# Machine-learning estimates (not simulated directly)

Q: What does ML-r2SCAN with HSE06 band edges give for the La–ZnO(0001) interface (remark: this method failed a lab check)?
A: The electron barrier is -0.1 eV.

Task: estimate the ML-r2SCAN+U result for Li4CdNi3F12 (space group R-3m).
Answer: formation energy -2.7 eV/atom